Machine-learning estimates, not calculations

cubic YMg(100) deposited on tetragonal Cs$_{2}$HgO$_{2}$(101) | surrogate r2SCAN+rVV10 (remark: this method failed a lab check: work of separation) | separation work 2.01 J m⁻²
orthorhombic CaBr$_{2}$(110) deposited on rhombohedral Al$_{2}$O$_{3}$(11$\bar{2}$3) | surrogate r2SCAN+rVV10 | separation work 0.9 J m⁻²
Pnma TiSi(001) on I-42d CuGaS2(101) | surrogate r2SCAN+rVV10 (remark: this method failed a lab check: work of separation) | separation work 1.28 J m⁻²
monoclinic Nb$_{2}$Se(001) deposited on B2 TlCl(110) | surrogate r2SCAN+rVV10 (remark: this method failed a lab check: work of separation) | separation work 0.52 J m⁻²